Learned estimates of DFT results for materials that may not exist.

Compound; Symmetry; Method; Remark; Result
InBa₂SbO₅; Pnma, no. 62; ML-r²SCAN+rVV10; -; average electron effective mass 0.73 m0
amorphous As₉₅H₅ (mass density 2.226 g cm⁻³); -; ML-r²SCAN+rVV10; a learned potential made the glass; formation energy per atom 0.25 eV atom⁻¹
FeBiO₂(10-10) surface; P6₃/mmc, no. 194; ML-r²SCAN+rVV10; -; surface energy 0.84 J m-2
Co₅Ba₅O₁₄; C2, no. 5; ML-r²SCAN+U; -; modulus of rigidity (G) 50 GPa